Machine-learning estimates, not calculations

{"compound": "face-centered cubic aluminum(110) on a monoclinic niobium ditelluride (20-1) substrate", "method": "surrogate r2SCAN+rVV10", "work of separation per unit area [J/m2]": 0.73}